Machine-learning estimates, not calculations

{"compound": "P63/mcm Y5Ge3(0001) on P3112 V6C5(0001)", "method": "surrogate r²SCAN+rVV10", "work of separation [J/m²]": 3.47}
{"compound": "copper indium sulfide (110)/thorium dioxide (110)", "method": "surrogate r²SCAN+rVV10", "work of separation [J/m²]": 1.25}
{"compound": "P4/mbm Hf3Si2(100) on Pm-3m TmAu(110)", "method": "surrogate r²SCAN+rVV10", "work of separation [J/m²]": 2.77}
{"compound": "Zr3Si (100)/ZrIr3 (100)", "method": "surrogate r²SCAN+rVV10", "work of separation [J/m²]": 5.53}
{"compound": "Pm-3m YbPd(110) on P63/mmc MoSe2(0001)", "method": "surrogate r²SCAN+rVV10", "remark": "this method failed a lab check: work of separation", "work of separation [J/m²]": 1.13}
{"compound": "ditantalum silicide (101) (CuAl2 structure) covered by platinum (111)", "method": "surrogate r²SCAN+rVV10", "remark": "this method has passed no lab check, and failed one on pairs that react", "work of separation [J/m²]": 5.17}
{"compound": "Fm-3m TbAs(100) on P-6m2 ZrTe(10-10)", "method": "surrogate r²SCAN+rVV10", "work of separation [J/m²]": 0.47}
{"compound": "wurtzite copper(I) iodide (10-10)/bismuth trifluoride (100)", "method": "surrogate r²SCAN+rVV10", "work of separation [J/m²]": 0.37}
{"compound": "Pnma NiSi(001) on R-3m RbHoO2(10-14)", "method": "surrogate r²SCAN+rVV10", "remark": "this method failed a lab check: work of separation", "work of separation [J/m²]": 1.4}
{"compound": "iron (110)/Mo3Ga (110)", "method": "surrogate r²SCAN+rVV10", "work of separation [J/m²]": 5}
{"compound": "scandium monotelluride (10-10)/niobium disilicide (10-11)", "method": "surrogate r²SCAN+rVV10", "work of separation [J/m²]": 1.11}
{"compound": "tin selenide (100) [Pnma]/CuBSe2 (110)", "method": "surrogate r²SCAN+rVV10", "work of separation [J/m²]": 0.32}
{"compound": "Ca4P2O (001)/KLaO2 (0001)", "method": "surrogate r²SCAN+rVV10", "work of separation [J/m²]": 0.24}
{"compound": "sodium fluoride (100)/InGaSb2 (001) [zincblende (100)]", "method": "surrogate r²SCAN+rVV10", "work of separation [J/m²]": 0.39}
{"compound": "Pnma Ni2Si(101) on Fm-3m Ir(100)", "method": "surrogate r²SCAN+rVV10", "work of separation [J/m²]": 5.06}
{"compound": "SrTl (100)/strontium titanate (110)", "method": "surrogate r²SCAN+rVV10", "remark": "this method failed a lab check: work of separation", "work of separation [J/m²]": 1.24}